| Crystal | Space group | Theory | Remark | Predicted electronic band gap [eV] |
|---|---|---|---|---|
| OsPb2Se6Th9 | C2/m | ML-HSE06 | - | 0.00 |
| MgScGaO4 | R3m | an ML model of an optimally tuned hybrid with spin-orbit coupling | - | 6.07 |
| EuMn2 | Imma | ML-HSE06 | - | 0.00 |
| As2O17PaSi4TlW | R3m | ML-GW (G0W0 from r2SCAN) | - | 5.17 |
| O4ScY | P2/c | ML-HSE06 | - | 5.44 |
| Br7Cl10Rb16Zr | Amm2 | ML-HSE06 | - | 1.39 |
| Te3H6C3N10O8 | P21/c | ML-HSE06 | - | 3.95 |
| Au4BaMnO8 | I-4 | ML-HSE06 | - | 1.66 |
| MgCO3·5H2O | P21/c | ML-HSE06 | - | 6.91 |
| Sc3Zn2Zr | P4/mmm | ML-HSE06 | - | 0.00 |
| Ag2F3 | C2/c | ML-HSE06 | - | 1.74 |
| Zn7Mg7Se10Te4 | P3 | ML-HSE06 | - | 2.48 |
| AcBi2Fr3Se6 | C2/m | ML-HSE06 | - | 2.46 |
| N3SmW | R3c | ML-HSE06 | 4f levels left out | 2.10 |
| O10PbSn4 | P42/mnm | ML-HSE06 | - | 2.09 |
| Ca2MgSn3Te6 | C2/m | ML-HSE06 | - | 1.04 |
| NaYZnWO6 | P21 | ML-HSE06 | - | 4.84 |
| As2CaGeO8 | R3 | ML-HSE06 | - | 4.79 |
| Sr2ZnGeSe4 | I-4 | ML-HSE06 | - | 1.84 |
| Ca4K12O17 | P1 | ML-HSE06 | - | 3.73 |
| Bi2GdO8Sb | Cmmm | ML-HSE06 | - | 0.00 |
| AsCo9Cu2O16 | C2/m | ML-HSE06 | - | 1.99 |
| Ag3RbTe2 | P-1 | ML-HSE06 | - | 0.93 |
| O7Si2SrZr | C2 | ML-HSE06 | - | 6.53 |
| AlGe2N | R-3m | ML-HSE06 | - | 0.00 |
| AgCa2InS4 | I-4 | ML-HSE06 | - | 2.96 |
| K2LaCu2Se4 | C2/m | ML-HSE06 | - | 0.00 |
| Cl2H2N8O3 | C2/c | ML-HSE06 | - | 4.06 |
| N3AsZr3 | P21/m | ML-HSEsol | - | 0.21 |
| I4Rb2Se | I4/mmm | ML-HSE06 | - | 2.30 |
| C2InP | I-42d | an ML model of an optimally tuned hybrid | - | 2.39 |
| CsEu3F9Tl2 | P2/c | ML-HSE06 | - | 0.31 |